Calculated results with some random noise added

approximate HSE run on m-HfO2, barium–tantalum defect pair (Ba_{Hf}–Ta_{Hf}) (remark: the host may rearrange around Ba_Hf–Ta_Hf(+2); a lower state of Ba_Hf–Ta_Hf(+2) may be missing; the host may rearrange around Ba_Hf–Ta_Hf(+1)) finished: transition level above valence band (+2/+1) = 0.9 eV
approximate HSE run on GaN, fluorine–fluorine defect pair (F_{N}–F_{N}) finished: transition level above valence band (+4/+2) = 1.26 eV
approximate HSE run on 4H-SiC, carbon–nitrogen defect pair (C_{Si}–N_{i}) (remark: C_Si–N_i(+1) can rearrange into a lower defect; the host may rearrange around C_Si–N_i(+1); C_Si–N_i(0) can rearrange into a lower defect; C_Si–N_i can rearrange into a lower defect) finished: transition level above valence band (+1/0) = 0.82 eV
approximate HSE run on hexagonal La2O3 [P-3m1, no. 164], germanium–vacancy defect pair (Ge_{La}–V_{O}) finished: transition level above valence band (+1/-1) = 4.1 eV